Approximate values from a learned model (not first-principles results)

ML-r2SCAN+U run on SrNi2Ti2O7 (strontium nickel titanium oxide) (space group I4/mmm) finished: average electron effective mass = 0.98 m0
ML-r2SCAN+rVV10 with HSE06 band edges run on orthorhombic CsCuO (110)/monoclinic copper germanium sulfide (010) heterojunction finished: valence band offset Ev(CsCuO) − Ev(Cu2GeS3) = 0.53 eV